Machine-learned estimates follow: all values approximate what the named method would give, and none is a calculation or measurement. Some random noise has been added.

Using ML-estimated r2SCAN+rVV10, we find that the separation energy per unit area (after relaxation, impurity kept on the side that minimizes the energy) for the Zn (0001)/C-ended WC (0001) (tungsten carbide type) junction incorporating a sheet density of 1.4e15 Cl atoms per cm² (remark: this method has passed no lab check, and failed one on pairs that react) is 0.51 J/m^2.
ML-estimated HSE06 hybrid DFT puts the binding energy (positive if they attract) (between neutral defects) for an Al–Bi defect pair (Al(i)–Bi(B)) in c-boron nitride at about -0.1 eV.
ML-estimated r2SCAN meta-GGA puts the best-site segregation energy (interface minus semiconductor interior) for Sb on the Si sublattice placed at the ScSi-on-SiGe (110) interface (remark: an idealized interface) at -1.94 eV.
Turning to Mg on B's site next to interstitial Zr in cubic BAs (F-43m), the ML-estimated HSE06 hybrid DFT binding energy (positive if they attract) (between neutral defects) amounts to 2.12 eV.
Result for Bi incorporated on the O sublattice neighboring the Mo interstitial in hafnon (hafnium(IV) silicate), ML-estimated HSE06 hybrid DFT level, association energy (neutral defects, energy released on pairing): 4.43 eV.
The ML-estimated HSE06 hybrid DFT data give the E_bind for neutral pair from neutral constituents (isolated defects minus complex) for the complex formed by Ni at the Al position and an interstitial Ag atom in rhombohedral perovskite LaAlO3 as 1.6 eV.
The value we adopt for the ML-estimated r2SCAN meta-GGA best-site segregation energy (interface minus semiconductor interior) of an interstitial Mn atom sitting between the Ti<sub>2</sub>Ga<sub>3</sub> film and the Si (100) surface (remark: an idealized interface) is -2.6 eV.
For a system consisting of a Sc_Al-Mo_i pair in wurtzite AlN (P6_3mc, no. 186), the ML-estimated HSE06 hybrid DFT binding energy (positive if they attract) (between neutral defects) is 1.29 eV.
Entry for a film of TiAl (101) on PtCoO<sub>2</sub> (01-12) (delafossite type) with 12.3 S atoms per square nanometre at the interface (remark: not checked against measurements): ML-estimated r2SCAN meta-GGA interfacial work of separation (both surfaces relaxed, impurity retained by the one that binds it more strongly) = about 0.4 J/m^2.
ML-estimated r2SCAN meta-GGA predicts the work of separation (relaxed separated slabs minus the joined interface, per unit area, with the impurity on its preferred side) for TaN-ended Ta<sub>2</sub>N (-12-11) (ε-Fe2N type) coated with Li (110), with Cl at an areal density of 13.7 nm^-2 at the boundary (remark: not checked against measurements) to be 0.1 J/m^2.
For a system consisting of the interface between Pt (001) and O-ended PdCoO<sub>2</sub> (0001) (delafossite type) containing a sheet density of 1.3e15 C atoms per cm² (remark: not checked against measurements), the ML-estimated r2SCAN meta-GGA interfacial work of separation (both surfaces relaxed, impurity retained by the one that binds it more strongly) is 1.17 J/m^2.
Q: What is the ML-estimated r2SCAN meta-GGA relaxed work of adhesion for the interface between Sn (100) and Li<sub>2</sub>O (111) (antifluorite type) containing 3.4 atoms/nm² of B (remark: not checked against measurements)? A: 0.6 J/m^2.
What does ML-estimated HSE06 hybrid DFT give for the binding energy (positive if they attract) (between neutral defects) of a gallium monovacancy next to chromium incorporated on the gallium sublattice in zinc-blende GaAs? 0.8 eV.
For a system consisting of the NiSi/Ge (100) interface with an interstitial Ta atom (remark: an idealized interface), the ML-estimated r2SCAN meta-GGA interfacial segregation energy is -2.75 eV.
